compound, symmetry, case, functional, remark, result
triclinic NiAl3V4O16 (110), "P1, #1", -, ML-r2SCAN+U+rVV10, -, valence band maximum below the vacuum level 8.14 eV
tetragonal Sc2LiFeC (110), "P4/mmm, #123", -, ML-r2SCAN meta-GGA, -, surface energy per unit area 1.56 J/m²
cubic Rb2PaTaO6, "Fm-3m, #225", -, ML-HSE06 hybrid DFT, -, predicted VBM–CBM gap 4.80 eV
hexagonal InAs, "P63mc, #186", "neutral As-site vacancy, As-rich growth conditions", ML-r2SCAN meta-GGA, -, ΔE_f 2.70 eV
TaW2MoB4, Pmm2, -, ML-r2SCAN meta-GGA, -, predicted VBM–CBM gap 0.00 eV
LaNbO4, P1, F on O's site, ML-HSE06 hybrid DFT, further charges may be stable, E(+1/0) - E_VBM 4.04 eV
trigonal RbPdGeF6, "P312, #149", -, ML-r2SCAN meta-GGA, -, heat of formation -2.32 eV per atom
orthorhombic YNb2, "Cmcm, #63", -, ML-r2SCAN meta-GGA, -, plasma frequency ω_p 3.54 eV